We used a machine-learned model to estimate what the named method would give for every value below; these are not calculations or measurements. Some random noise has been added.

Turning to Au on Si's site next to interstitial S in 3C-SiC (F-43m), the ML-predicted HSE06 binding energy E<sub>b</sub> (neutral defects, energy released on pairing) amounts to 2.7 eV.
Within ML-predicted HSE06, the binding energy (positive if they attract) (between neutral defects) for Cu on Si's site next to interstitial H in zinc-blende SiGe (F-43m, an ordered alloy) comes to about 1.6 eV.
For the complex formed by vanadium in an interstitial position and Zr in an interstitial position in cassiterite (SnO$_2$), we find the ML-predicted HSE06 binding energy of the complex for neutral defects (energy released on pairing) to be about -0.1 eV.
In the ML-predicted HSE06 description of the tungsten-magnesium pair (WGe–MgGe) in zinc blende Si$_{0.5}$Ge$_{0.5}$ (ordered alloy structure), the E$_{b}$ (neutral defects, energy released on pairing) is 1.0 eV.
If you need the complex binding energy (neutral defects, > 0 is attractive) for a substitutional oxygen impurity next to a substitutional tantalum impurity in diamond cubic Si (Fd-3m), ML-predicted HSE06 gives 2.5 eV.
In ML-predicted r2SCAN, the dopant segregation energy associated with the P_Si substitutional defect at the SiGe(001) face beneath a layer of a-Ti₀.₆Zn₀.₄O₁.₆ (remark: an idealized interface; a learned potential made the glass) is about -0.8 eV.
In the ML-predicted HSE06 description of an extra S atom between lattice sites attached to the dopant-decorated vacancy Bi4V in diamond cubic Si (Fd-3m), the capture energy (drop in energy on adding one neutral interstitial to the neutral cluster) is 0.2 eV.
Checked the ML-predicted HSE06 total binding energy (energy released on assembling the neutral cluster from isolated neutral defects) for a vacancy decorated with two S and one Sb on adjacent substitutional sites in diamond-cubic germanium (Fd$\bar{3}$m) and got 5.94 eV.
ML-predicted HSE06 interstitial detachment energy (cost of moving the added interstitial far from the cluster, all species neutral) for the dopant-decorated vacancy BeV in Ge with one Fe atom in an interstitial position attached: 3.01 eV.
With exchange and correlation described by ML-predicted HSE06, the binding energy (positive if they attract) (between neutral defects) for the Ba_Sc–Ni_i complex in cubic scandium oxide (Ia-3) is 5.34 eV.
Estimated work of separation after relaxation for the interface between Al₃Sc(111) and Ta₂C(01-11) containing an amount of O equivalent to 0.21 ML (remark: this method has passed no lab check, and failed one on pairs that react) (ML-predicted r²SCAN+rVV10): about 2.0 J m-2.
